Rough figures, taken from calculations and perturbed at random.

The table lists the approximate HSE06 hybrid DFT binding energy (positive if they attract) (between neutral defects) for V_Al-Mg_Al in wurtzite AlN (remark: Mg_Al–v_Al can rearrange into a lower defect; v_Al can rearrange into a lower defect) as about 0.23 eV.
The approximate r2SCAN+rVV10 with HSE06 band edges result for the hole barrier from the lower sheet into the upper of the 2D heterostructure WTe2/WSi2N4 (remark: this method failed a lab check: barrier for holes) is -1.02 eV.
System: Fe migration by the vacancy mechanism in GaSb (F-43m, zinc-blende, on Ga's site, paired with a vacancy of Ga, charge -3, unpaired electrons: 5); functional: approximate r2SCAN meta-GGA; top of the highest hop in which the guest moves: 1.2 eV.
The approximate r2SCAN meta-GGA prediction for the migration barrier (in all three dimensions) of C migration by the interstitial mechanism in GaAs (F-43m, zinc-blende, charge 0, unpaired electrons: 2) (remark: The search reached its limit of time before it had tried every likely hop, so a lower path is likelier than usual; If the spin changes on the way, to 0 unpaired electrons, the barrier in r2SCAN could be as low as 0.86 eV; If the spin changes on the way, to 0 unpaired electrons, the barrier in HSE06 could be as low as 0.87 eV) is about 1.13 eV.
Checked the approximate r2SCAN meta-GGA migration barrier (within the (1 1 1) plane) for Br migration by the interstitial mechanism in CaF2 (Fm-3m, fluorite-type, charge -1) and got about 0.64 eV.
For the shift of the electron barrier of S replacing Ge at site 2 of an amorphous Ti0.50(Si,Ge)0.50 film in contact with Si0.5Ge0.5 (sample 20, coordination: 2 Ti, 2 Ge, 2 Si), approximate r2SCAN (VASP, relaxed) yields 0.25 eV.
For a system consisting of a vacancy of Se next to a vacancy of W in 2H-WSe2 (P63/mmc) (remark: a lower state of v_Se–v_W(-1) may be missing; the host may rearrange around v_Se–v_W(-2)), the approximate HSE06 hybrid DFT transition level below conduction band (-1/-2) is 0.7 eV.
Q: What is the approximate HSE06 hybrid DFT binding energy (positive if they attract) (between neutral defects) for a vacancy of O next to interstitial H in θ-Al2O3 (C2/m)? A: 1.9 eV.
We report the approximate r2SCAN meta-GGA top of the highest hop in which the guest moves for diffusion of Si-site Ga via Si vacancies in 4H-CSi (q=-1, unpaired electrons: 2) as about 3.19 eV.
